Machine-learning estimates for materials that may not exist

ML-r2SCAN with HSE06 band edges run on PtSn/InAlAs2(001) interface (remark: this method failed a lab check) finished: Φ_Bn = 0.63 eV
ML-r²SCAN run on Cr6ZrP4 (space group P-6m2, #187) finished: estimated E_g = 0.00 eV
ML-HSE06 run on Ca2BaPN (space group P4/mmm, #123) finished: estimated E_g = 0.84 eV
ML-r2SCAN with hybrid band edges run on amorphous Al0.8Ge0.2O1.6 on SiGe3 (remark: a learned potential made the glass; this method failed a lab check) finished: electron barrier height = 1.87 eV
ML-r2SCAN+rVV10 with HSE06 band edges run on cubic HoHg(100) contact on orthorhombic HfGeTe4(010) (remark: this method failed a lab check; 4f levels left out) finished: Φ_Bn = 0.17 eV
ML-HSE06 run on C10H9CuN2O8 (space group P-1, #2) finished: estimated E_g = 3.42 eV
ML-r2SCAN+rVV10 run on Zn–Ge–W–O glass (28.9 at.% Zn, 9.6 at.% Ge, 3.3 at.% W and 58.2 at.% O) (remark: a learned potential made the glass) finished: per-atom formation energy = -1.72 eV/atom
ML-DD-RSH-CAM run on In8As7P (space group F-43m, #216), Ga_In (remark: further charges may be stable) finished: (0/−1) thermodynamic transition level above the valence band edge = 1.09 eV
ML-r²SCAN run on SiC4 (space group Pn-3m, #224) finished: static dielectric constant ε_0 = 6.26
ML-r²SCAN run on TiPd2 (space group I4/mmm), Pd and Ti on each other's sites, charge: 0 finished: energy cost of swapping two nearby atoms = 1.29 eV
ML-r²SCAN run on Zr–Lu–Si–O–N glass (31.3 at.% Zr, 4.7 at.% Lu, 3.1 at.% Si, 30.4 at.% O and 30.4 at.% N) (remark: a learned potential made the glass) finished: zero-frequency dielectric constant = 26.5
ML-r²SCAN run on YPt3Cu4 (space group Im-3m, #229) finished: estimated E_g = 0.00 eV